Learned estimates of DFT results for real and hypothetical materials (not calculations)

Within ML-r²SCAN, quasi-harmonic to first order, Ag₅Al₈Sr₃Ba₂ [Cccm, no. 66] is found to have a mean linear thermal expansion at 300 K by r2SCAN of 16.4 10⁻⁶/K. Within ML-r²SCAN+U, PbTiO4 [P2/c] is found to have a mean linear thermal expansion at 300 K of 6.3 ppm/K. AlCdTi₃B₃ [P3̄m1, no. 164] was studied in ML-DFT (r2SCAN), where its mean linear thermal expansion at 300 K equals 8.8 ppm/K. Within ML-r²SCAN, quasi-harmonic to first order, TiFeSb2 [P21] is found to have a mean linear thermal expansion at 300 K by r2SCAN of 14.3 10⁻⁶/K. Within ML-DFT (r2SCAN), Zn₂Si [Pnma, no. 62] is found to have a mean linear thermal expansion at 300 K of 20.5 ppm/K. Zn2SnO4 [I-42d] was studied in ML-r²SCAN, quasi-harmonic to first order, where its mean linear thermal expansion at 300 K by r2SCAN equals 2.7 10⁻⁶/K. Nd₄Na₅Ge₄O₁₆F [I4̄, no. 82] was studied in ML-r²SCAN, quasi-harmonic to first order, where its mean linear thermal expansion at 300 K by r2SCAN equals 13.2 10⁻⁶/K. Within ML-r²SCAN+rVV10, quasi-harmonic to first order, Ga₅GeSb₃Te [P1, no. 1] is found to have a mean linear thermal expansion at 300 K by r2SCAN of 7.1 10⁻⁶/K. Pd24Ru7Pt4 [P3m1] was studied in ML-r²SCAN, quasi-harmonic to first order, where its mean linear thermal expansion at 300 K by r2SCAN equals 10.4 10⁻⁶/K. LaGaN [Cm] was studied in ML-r²SCAN, quasi-harmonic to first order, where its mean linear thermal expansion at 300 K by r2SCAN equals 9.9 10⁻⁶/K. Y15NbFeSi8 [R-3m] was studied in ML-r²SCAN, quasi-harmonic to first order, where its mean linear thermal expansion at 300 K by r2SCAN equals 9.5 10⁻⁶/K. ZnY₈ [I4/mmm, no. 139] was studied in ML-DFT (r2SCAN), where its mean linear thermal expansion at 300 K equals 11.1 ppm/K.